Machine-learning estimates for possibly hypothetical materials

| Crystal | Theory | Remark | Average cation coordination number |
|---|---|---|---|
| amorphous 77ZrO₂·23MgO | ML-r2SCAN+rVV10 | a learned potential made the glass | 6.15 |
| a-Hf₀.₆₅Al₀.₂₃P₀.₁₂O₀.₉₅₂N₀.₆₆₂ | ML-r2SCAN+rVV10 | a learned potential made the glass | 5.38 |
| amorphous 31.6In₂O₃-43.4SnO₂-25MgO (mol%) | ML-r2SCAN+rVV10 | a learned potential made the glass | 5.60 |
| a-Si₀.₅₃Sr₀.₄₇O₀.₉₄₉N₀.₃₈₈ | ML-r2SCAN+rVV10 | a learned potential made the glass | 5.27 |
| amorphous 48Ta₂O₅-28La₂O₃-24Nb₂O₅ (mol%) | ML-r2SCAN+rVV10 | a learned potential made the glass | 6.25 |
| amorphous Hf70Si17Zr7Ti6 oxide | ML-r2SCAN+rVV10 | a learned potential made the glass | 5.91 |
| amorphous 72.6SiO₂-22.3K₂O-5.1B₂O₃ (mol%) | ML-r2SCAN+rVV10 | a learned potential made the glass | 4.80 |
| amorphous Si49B26Ca25 oxide | ML-r2SCAN+rVV10 | a learned potential made the glass | 4.29 |
| amorphous Zr43Ba42La15 oxynitride with 50% N | ML-r2SCAN+rVV10 | a learned potential made the glass | 5.48 |
| amorphous Si61B39 oxynitride with 35% N | ML-r2SCAN+rVV10 | a learned potential made the glass | 3.56 |
| a-Al₀.₈₃Si₀.₁₁Hf₀.₀₆O₁.₀₃₈N₀.₃₆₅ | ML-r2SCAN+rVV10 | a learned potential made the glass | 4.45 |
| amorphous Ni43Al29Si28 oxide | ML-r2SCAN+rVV10 | a learned potential made the glass | 4.38 |
| amorphous 50.6SiO₂-28.9GeO₂-10.8P₂O₅-9.6B₂O₃ (mol%) | ML-r2SCAN+rVV10 | a learned potential made the glass | 3.92 |
| amorphous Ti56Nb35Al9 oxide | ML-r2SCAN+rVV10 | a learned potential made the glass | 5.52 |
| amorphous 69.3TiO₂-10.8La₂O₃-17ZrO₂-2.8Y₂O₃ (mol%) | ML-r2SCAN+rVV10 | a learned potential made the glass | 6.26 |
| amorphous 87.6SiO₂·12.4Ga₂O₃ | ML-r2SCAN+rVV10 | a learned potential made the glass | 4.00 |